These calculated values have been blurred a little, so none is exact.

Note on the GaAs/Ga0.375In0.625P heterojunction grown on GaAs(110): ΔEc (In0.625Ga0.375P relative to GaAs) with approximate HSE06+SOC is about 0.12 eV.
[approximate dielectric-dependent hybrid+SOC] The ΔEc (BaZr0.25Sn0.75O3 relative to La0.5Bi0.5YO3) for the Bi0.5La0.5YO3/BaSn0.75Zr0.25O3 heterojunction grown on BaZr0.25Sn0.75O3(001) (remark: this method failed a lab check: barrier for electrons) is -1.2 eV.
For Al0.875Ga0.125As/GaAs on Al0.875Ga0.125As(001), the ΔEc (GaAs relative to Al0.875Ga0.125As) expected from approximate HSE06+SOC is 0.0 eV.
Property: ΔEc (GaAs0.1875P0.8125 relative to GaAs); system: the GaAs/GaP0.8125As0.1875 heterojunction grown on GaAs(001); approximate HSE06+SOC value: about -0.05 eV.
The approximate HSE06+SOC value of the ΔEc (Al0.9375Ga0.0625As0.0625P0.9375 relative to GaAs0.125P0.875) for the GaP0.875As0.125/Al0.9375Ga0.0625As0.0625P0.9375 heterojunction grown on GaAs0.125P0.875(001) is about -0.59 eV.
Within approximate dielectric-dependent hybrid+SOC, the ΔEc (BiScO3 relative to K0.5Ag0.5TaO3) for the Ag0.5K0.5TaO3/BiScO3 heterojunction grown on GdScO3(001) (remark: this method failed a lab check: barrier for electrons) comes to about 0.34 eV.
The approximate HSE06+SOC data give the ΔEc (In0.75Ga0.25As relative to GaAs0.625Sb0.375) for the GaSb0.375As0.625/Ga0.25In0.75As heterojunction grown on InP(001) as about -0.5 eV.
The entry for the ZnTe0.1875Se0.8125/Cd0.0625Zn0.9375Se heterojunction grown on ZnSe(001) records the approximate HSE06+SOC ΔEc (Zn0.9375Cd0.0625Se relative to ZnSe0.8125Te0.1875) as about -0.24 eV.
